Values estimated by a neural network for possibly hypothetical materials:

When C18H13Br2Cl [No. 5] is calculated with ML-r2SCAN + SOC, the r2SCAN+SOC band gap is 3.0 eV.
We ran ML-r2SCAN + SOC on Ca2YInO5 [Cmc21] and found that its r2SCAN+SOC band gap is 3.3 eV.
We ran ML-r2SCAN + SOC on CaLi2MgTe5Th [No. 10] and found that its r2SCAN+SOC band gap is 1.1 eV.
When BiInO3 [C2/c] is calculated with ML-r2SCAN + SOC, the r2SCAN+SOC band gap is 3.2 eV.
We ran ML-r2SCAN + SOC on K4Ga2O5 [P-1] and found that its r2SCAN+SOC band gap is 3.2 eV.
We ran ML-r2SCAN + SOC on the radium ruthenium oxide RaRuO3 [No. 186] and found that its r2SCAN+SOC band gap is 0.5 eV.
We ran ML-r2SCAN + SOC on FrP4O6Br [P6/mmm] and found that its r2SCAN+SOC band gap is 4.3 eV.
We ran ML-r2SCAN + SOC on C24H26Cd2Cu4O10 [P-1] and found that its r2SCAN+SOC band gap is 1.8 eV.
We ran ML-r2SCAN + SOC on C10H20Cl3NbO2 [No. 2] and found that its r2SCAN+SOC band gap is 2.3 eV.
We ran ML-r2SCAN + SOC on the barium niobium nitride Ba5NbN5 [No. 57] and found that its r2SCAN+SOC band gap is 1.4 eV.
When Na10Ta2Nb3Ag5Se20 [P-1] is calculated with ML-r2SCAN + SOC, the r2SCAN+SOC band gap is 1.1 eV.
We ran ML-r2SCAN + SOC on Sr3Sb2P4O16 [C2/c] and found that its r2SCAN+SOC band gap is 4.6 eV.
We ran ML-r2SCAN + SOC on CsRbCdSn intermetallic [No. 11] and found that its r2SCAN+SOC band gap is 0.5 eV.
When SbB2O3F3 [P21] is calculated with ML-r2SCAN + SOC, the r2SCAN+SOC band gap is 5.1 eV.
When RbTaO3 [P213] is calculated with ML-r2SCAN + SOC, the r2SCAN+SOC band gap is 4.2 eV.
When C10H12BrNO2 [No. 4] is calculated with ML-r2SCAN + SOC, the r2SCAN+SOC band gap is 3.8 eV.
We ran ML-r2SCAN + SOC on C4H9RbO7 [No. 2] and found that its r2SCAN+SOC band gap is 4.9 eV.
We ran ML-r2SCAN + SOC on AlNO9P3Rb3 [No. 14] and found that its r2SCAN+SOC band gap is 5.4 eV.
We ran ML-r2SCAN + SOC on O16H12As2F2 [P21/m] and found that its r2SCAN+SOC band gap is 4.9 eV.
When the thallium cadmium zinc fluoride Tl2CdZnF6 [No. 225] is calculated with ML-r2SCAN + SOC, the r2SCAN+SOC band gap is 3.9 eV.
We ran ML-r2SCAN + SOC on ordered SnSe0.5S1.5 [No. 12] and found that its r2SCAN+SOC band gap is 1.4 eV.
We ran ML-r2SCAN + SOC on KCeMgBr6 [P-31c] and found that its r2SCAN+SOC band gap is 1.6 eV.
We ran ML-r2SCAN + SOC on SrNi(CO3)2 [R-3] and found that its r2SCAN+SOC band gap is 3.4 eV.
We ran ML-r2SCAN + SOC on the sodium yttrium hafnium nitride NaYHf2N4 [No. 63] and found that its r2SCAN+SOC band gap is 0.7 eV.